Surrogate-model predictions

Within ML-HSE06, Ba replacing a Hf atom next to a vacancy on the Hf site in monoclinic HfO2 (remark: shallow levels aren't counted) is found to have a E_C − ε(-2/-4) of 3.29 eV.

Within estimated HSE06, K on In's site next to interstitial vanadium (V, which isn't a vacancy) in zinc-blende InP (F-43m) (remark: shallow levels aren't counted) is found to have a trap depth Ec − Et (+/0) of 0.43 eV.